Q: What does ML-r2SCAN+rVV10 with HSE06 band edges give for P6322 SrTa4O11(10-12) on Fm-3m LaP(100)?
A: The valence band lineup (SrTa₄O₁₁ measured from LaP) is -3.5 eV.

Task: estimate the ML-r2SCAN+rVV10 with HSE06 band edges result for Ibam Ba2ZnAs2(010) on I-42d CuAlS2(110).
Answer: valence band lineup (Ba₂ZnAs₂ measured from CuAlS₂) 1.3 eV

Q: What does ML-r2SCAN+rVV10 with HSE06 band edges give for cubic germanium(111) covered by orthorhombic barium iodide (001)?
A: The valence band lineup (BaI₂ measured from Ge) is -2.2 eV.

Task: estimate the ML-r2SCAN+rVV10 with HSE06 band edges result for P-4m2 AlInP2(100) [zincblende (110)] on Fm-3m Rb2SnCl6(110).
Answer: valence band lineup (AlInP₂ measured from Rb₂SnCl₆) 2.9 eV

Task: estimate the ML-r2SCAN+rVV10 with HSE06 band edges result for tetragonal BST50(110) [perovskite (100)] covered by cubic ScAuSn(110), fit 2.
Answer: valence band lineup (ScAuSn measured from BaSrTi₂O₆) 3.4 eV

Task: estimate the ML-r2SCAN+rVV10 with HSE06 band edges result for F-43m LiZnP(110) on R-3m Tl2O(0001).
Answer: valence band lineup (LiZnP measured from Tl₂O) 0.7 eV

Q: What does ML-r2SCAN+rVV10 with HSE06 band edges give for orthorhombic PbBi₂S₄(100) covered by monoclinic bismuth dioxide (100)?
A: The valence band lineup (BiO₂ measured from PbBi₂S₄) is -1.3 eV.

Task: estimate the ML-r2SCAN+rVV10 with HSE06 band edges result for orthorhombic germanium selenide (001) covered by cubic lithium selenide (110).
Answer: valence band lineup (Li₂Se measured from GeSe) -1.2 eV

Q: What does ML-r2SCAN+rVV10 with HSE06 band edges give for cubic strontium titanate (110) covered by orthorhombic zinc silicon nitride (010)?
A: The valence band lineup (ZnSiN₂ measured from SrTiO₃) is 1.1 eV.

Task: estimate the ML-r2SCAN+rVV10 with HSE06 band edges result for tetragonal bismuth oxytelluride (101) covered by cubic silver bromide (100).
Answer: valence band lineup (AgBr measured from Bi₂O₂Te) -0.6 eV

Q: What does ML-r2SCAN+rVV10 with HSE06 band edges give for cubic ErNiSb(110) covered by tetragonal zinc gallium selenide (100), fit 2 (remark: 4f levels left out)?
A: The valence band lineup (ZnGa₂Se₄ measured from ErNiSb) is -1.2 eV.

Q: What does ML-r2SCAN+rVV10 with HSE06 band edges give for cubic rubidium iodide (110) covered by tetragonal strontium molybdate (001), fit 2?
A: The valence band lineup (SrMoO₄ measured from RbI) is -1.8 eV.

Q: What does ML-r2SCAN+rVV10 with HSE06 band edges give for gallium selenide (0001) [P6₃/mmc] covered by cubic rubidium iodide (100)?
A: The valence band lineup (RbI measured from GaSe) is -0.5 eV.

Task: estimate the ML-r2SCAN+rVV10 with HSE06 band edges result for orthorhombic lanthanum ferrite (100) covered by silicon carbide (110) [F4̄3m].
Answer: valence band lineup (SiC measured from LaFeO₃) 1.6 eV

Task: estimate the ML-r2SCAN+rVV10 with HSE06 band edges result for antifluorite potassium sulfide (110) covered by cubic SiGe(110), fit 2.
Answer: valence band lineup (SiGe measured from K₂S) 2.7 eV

Task: estimate the ML-r2SCAN+rVV10 with HSE06 band edges result for zinc-blende aluminum antimonide (111)A covered by cubic calcium sulfide (100), fit 2.
Answer: valence band lineup (CaS measured from AlSb) -2.4 eV